Predictions of a model fitted to DFT for materials that may not exist

NaPdHf3 (Im-3m, no. 229), (211) face; ML-r²SCAN; surface energy σ: 1.2 J m-2
SiSn2O6 (Pbcn), (021) surface; ML-r²SCAN; ionization potential (IP): 7.5 eV
TiSnZnO4 (P4_322, no. 95); ML-r2SCAN+U; predicted energy gap: 1.8 eV
Pb3PdHf5 (P6_3/mcm, no. 193), (10-10) face; ML-r²SCAN; E_vac − EF: 4.3 eV
La0.5Bi0.5InO3/BaTiO3 heterojunction, coherently strained to (001)-oriented PbZr0.25Sn0.75O3; an ML model of a dielectric-dependent hybrid+SOC (remark: this method failed a lab check); VBO (first layer − the second layer): 0.4 eV
In0.25Ga0.75As0.8125P0.1875/InAlAs (In fraction 0.6875) heterojunction, coherently strained to (001)-oriented InAs; ML-HSE06+SOC (remark: this method failed a lab check); CBO (second layer − the first layer): 0.2 eV
SrHg(110) contact to orthorhombic SrBi2Nb2O9(100), lattice match 2; ML-r2SCAN+rVV10 with HSE06 band edges (remark: this method failed a lab check); Schottky barrier height for electrons: 0.4 eV
barberiite (NH4BF4); ML-r2SCAN+rVV10; hole effective mass: 16 m0
Mn4Ta3MgSr2P2 (Cmcm, no. 63); ML-r²SCAN; predicted energy gap: 0.0 eV
β-(Al0.375Ga0.625)2O3/β-Al0.5In0.25Ga1.25O3 heterojunction, coherently strained to (001)-oriented β-Al1.5In0.5O3; an ML model of a dielectric-dependent hybrid+SOC (remark: this method failed a lab check); VBO (first layer − the second layer): -0.1 eV
NbIr(110) contact to SiC2N4(100); ML-r2SCAN+rVV10 with HSE06 band edges (remark: this method failed a lab check); Schottky barrier height for electrons: 3.0 eV
BiBaO3 (Pm, no. 6), (101) face; ML-r²SCAN; surface energy σ: 0.6 J m-2